- RaCaMn8O24 (#2): ML-DFT (r2SCAN) magnetic energy difference ΔE = E_other − EFM (lowest-energy other order) -16 meV per magnetic atom
- Sr6Mg5Al (#71): ML-DFT (r2SCAN) ρ0λ product 20.8 ×10⁻¹⁶ Ω m²
- bcc Li(100) on a hexagonal MnBi(10-10) substrate, fit 2: ML-r2SCAN+rVV10 contact potential difference -1.45 eV
- Sn3Ge3Bi4Te12 (Cc): ML-r2SCAN+rVV10 estimated smallest valence-to-conduction band separation at the same k-point 0.51 eV
- Zr2Fe2NiPt2 (#187): ML-DFT (r2SCAN) vF,rms 2.80 ×10⁵ m/s
- TmNiSb (F-43m): ML-DFT (r2SCAN) D_calc 9.5 g/cm^3
- FeSc3O6 (#73): ML-DFT (r2SCAN) mean-field ordering temperature 54 K
- LaPrIn2Fe2Si4 (#12): ML-DFT (r2SCAN) modulus of elasticity 127 GPa
- Y2Pd2Sn (#127): ML-DFT-LDA D_calc 8.17 g/cm^3
- Y2PdNbSn4 (#38): ML-DFT (r2SCAN) A^U 0.96
- Ca7Pt2Ag2 (#44): ML-DFT (r2SCAN) unscreened intraband plasma energy 3.15 eV
- RaTaO2(PO4) (P21/c): ML-r2SCAN+SOC k-linear spin-splitting coefficient of the valence band 0.0000 eV Å